HfIn2Cu (space group Pmmn) by ML-r2SCAN meta-GGA => ħω_p 4.1 eV
Ba₃Au₂Bi₂ (space group C2/m, monoclinic) by ML-r2SCAN meta-GGA => ħω_p 2.7 eV
MnAu₃Al₂ (space group Cmmm, orthorhombic) by ML-r2SCAN meta-GGA => ħω_p 5.5 eV
Ti₅VZn₃Ni₂ (space group Fm3̄m, cubic) by ML-r2SCAN meta-GGA => ħω_p 1.6 eV
AuIrRhSb (space group F4̄3m, cubic) by ML-r2SCAN meta-GGA => ħω_p 4.9 eV
Li₂₃PdTe₁₂ (space group P4̄m2, tetragonal) by ML-r2SCAN meta-GGA => ħω_p 1.0 eV
CrCo₃Ni₁₂ (space group P4/mmm, tetragonal) by ML-r2SCAN meta-GGA => ħω_p 4.5 eV
SrFeGa (space group P63/mmc) by ML-r2SCAN, from the Fermi surface => mean intraband plasma frequency 2.7 eV